Surrogate-model predictions for real and hypothetical materials (not first-principles results)

We ran ML-r2SCAN on the CoIr(01-12) surface [R-3m, #166] and found that its specific surface energy is 2.38 J/m².

When SrCu2SnSe4 [I-4, #82] is calculated with ML-r²SCAN+rVV10, the estimated bandgap is 0.31 eV.

When BaNb2O6 [P-31m, #162] is calculated with ML-r²SCANh, the ε_inf is 3.81.

We ran an ML model of a learned potential on Sr0.77Si0.23O1.23 glass and found that its ρ is 4.10 g cm⁻³.

When P0.92H0.08 glass (mass density 2.391 g cm⁻³) is calculated with ML-r2SCAN (remark: a learned potential made the glass), the total dielectric constant (electronic + ionic) is 15.7.

When the junction between β-Al0.5In0.25Ga1.25O3 and β-(Al0.625Ga0.375)2O3, strained to β-Ga2O3 (−201) is calculated with an ML model of a dielectric-dependent hybrid+SOC (remark: this method failed a lab check), the VBO (β-Al0.5In0.25Ga1.25O3 relative to β-Al1.25Ga0.75O3) is 0.43 eV.

When FeAlO2 [P63/mmc] is calculated with ML-r2SCAN (remark: without LO-TO splitting), the top zone-centre optical mode is 747 1/cm.

We ran ML-r2SCAN on HgZnSn2P4 [I-4] and found that its electronic contribution to the dielectric constant from r2SCAN is 12.5.

When Na6ScCd2Ga3Cu4S22 [C2/m, #12] is calculated with ML-r2SCAN, the r2SCAN-BTE orientationally averaged lattice thermal conductivity at 300 K in the isotopically pure limit is 0.76 W/m-K.

When Ti2AgC [P2/c] is calculated with ML-r2SCAN, the free-carrier plasma frequency is 2.91 eV.

When the neutral point defect Va(Cu) in Lu2Cu2Ag [P4/mbm, #127] (Cu-rich limit) is calculated with ML-r2SCAN, the energy of formation is 0.79 eV.

We ran ML-r²SCAN+rVV10 with HSE06 band edges on the Al5C3N(0001)/SiO2(100) [P4_12_12] heterointerface and found that its VBO (Al5C3N relative to SiO2) is 3.07 eV.

We ran ML-HSE06 on the point defect H(i) in AlP [F-43m, #216] (remark: further charges may be stable) and found that its (0/+) CTL above the VBM is 1.56 eV.

We ran ML-r2SCAN on Hf3Al2Hg2B9 [P-3m1] and found that its heat of formation is -0.61 eV per atom.

We ran ML-r2SCAN on VFe2In2 [Cmmm, #65] and found that its heat of formation is 0.07 eV per atom.

We ran ML-r2SCAN on Ru2CrAl [P4/mmm] and found that its modulus of rigidity (G) is 133 GPa.

We ran ML-r2SCAN on Zr3Zn4Sn2 [C2/m] and found that its free-carrier plasma frequency is 2.86 eV.

We ran ML-PBEsol+SOC on Hf2NiTe2 [I4/mmm, #139] and found that its bulk resistivity at room temperature is 51 uOhm cm.

We ran ML-HSE06 on Ag2La2GeO6 [Cc, #9] and found that its ε_inf is 4.01.

We ran ML-r²SCAN+rVV10 on the Dy2PbTe(100) surface [I4_1/amd, #141] and found that its specific surface energy is 0.75 J/m².

When Cs6AlS4 [P6_3mc, #186] is calculated with ML-r²SCAN+rVV10, the modulus of rigidity (G) is 6.6 GPa.

When the MgCu4ZnIn2(111) surface [P4/mmm, #123] is calculated with ML-r²SCAN+rVV10, the specific surface energy is 1.23 J/m².

When bilayer Zr2AsTe2 is calculated with ML-r²SCAN+rVV10 (remark: this method failed a lab check), the work of adhesion (Wad) is 0.359 J/m².

We ran an ML model of a dielectric-dependent hybrid+SOC on the junction between β-Al0.5In0.5GaO3 and β-Al0.75In0.25GaO3, strained to β-AlGaO3 (010) (remark: this method failed a lab check) and found that its VBO (β-Al0.5In0.5GaO3 relative to β-Al0.75In0.25GaO3) is 0.23 eV.